{"compound": "tetragonal La2Co2O3Se2", "space_group": "I4/mmm", "method": "ML-r2SCAN shifted to the HSE06 gap", "birefringence Δn at long wavelengths": 0.130}
{"compound": "monoclinic Sc2HfGe7Te12", "space_group": "C2/m", "method": "ML-r2SCAN+rVV10 shifted to the HSE06 gap", "birefringence Δn at long wavelengths": 0.36}
{"compound": "triclinic ScRhI2Br", "space_group": "P-1", "method": "ML-r2SCAN shifted to the HSE06 gap + spin-orbit coupling", "birefringence Δn at long wavelengths": 0.70}
{"compound": "monoclinic AuIrBr4", "space_group": "C2/c", "method": "ML-r2SCAN shifted to the HSE06 gap + spin-orbit coupling", "birefringence Δn at long wavelengths": 0.214}
{"compound": "EuCa(CO3)2", "space_group": "P4/nmm", "method": "ML-r2SCAN shifted to the HSE06 gap", "birefringence Δn at long wavelengths": 0.124}
{"compound": "hexagonal Pb3Ga2MoO9", "space_group": "P6_3/mmc", "method": "ML-r2SCAN+U shifted to the HSE06 gap", "birefringence Δn at long wavelengths": 0.0231}
{"compound": "tetragonal Cs4CoO4", "space_group": "I-42m", "method": "ML-r2SCAN+U shifted to the HSE06 gap", "birefringence Δn at long wavelengths": 0.034}
{"compound": "Li3MgAl3Ga12Se25", "space_group": "Cmcm", "method": "ML-r2SCAN+rVV10 shifted to the HSE06 gap", "birefringence Δn at long wavelengths": 0.040}
{"compound": "monoclinic NbO(AsO4)", "space_group": "P2_1/c", "method": "ML-r2SCAN shifted to the HSE06 gap", "birefringence Δn at long wavelengths": 0.075}
{"compound": "monoclinic Cs3MnH7", "space_group": "Cm", "method": "ML-r2SCAN shifted to the HSE06 gap", "birefringence Δn at long wavelengths": 0.0094}
{"compound": "rhombohedral K3In3HfS8", "space_group": "R-3m", "method": "ML-r2SCAN shifted to the HSE06 gap", "birefringence Δn at long wavelengths": 0.173}
{"compound": "triclinic Sr2Eu2GdAg3O8", "space_group": "P1", "method": "ML-r2SCAN shifted to the HSE06 gap", "birefringence Δn at long wavelengths": 0.056}
{"compound": "tetragonal CuCrLuO6", "space_group": "P4_2nm", "method": "ML-r2SCAN+U shifted to the HSE06 gap", "birefringence Δn at long wavelengths": 0.084}
{"compound": "monoclinic Sr2TeS4", "space_group": "Cm", "method": "ML-r2SCAN+rVV10 shifted to the HSE06 gap", "birefringence Δn at long wavelengths": 0.45}
{"compound": "triclinic C12H11CuIN3O", "space_group": "P-1", "method": "ML-r2SCAN+rVV10 shifted to the HSE06 gap", "birefringence Δn at long wavelengths": 0.32}
{"compound": "monoclinic CaPdS2", "space_group": "P2_1", "method": "ML-r2SCAN shifted to the HSE06 gap", "birefringence Δn at long wavelengths": 0.44}